Values estimated by a neural network for real and hypothetical materials (not calculations):

formula & space group & theory & estimated band gap [eV] \\
\hline
Sc23ReTe24S24 & P1 & ML-HSE06 & 0.97 \\